{"compound": "As3Mg2PSi2", "space_group": "C2", "system": "Mg-site Pd (PdMg), at the allowed chemical potentials that minimize its formation energy", "method": "ML-r2SCAN with HSE06 band edges", "remark": "further charges may be stable", "formation energy with Fermi level at valence band top (charge 0) [eV]": 1.67}
{"compound": "Ba3Sr3P2O12", "space_group": "I-42m", "method": "ML-r²SCAN", "gap slope with pressure [meV/GPa]": 26}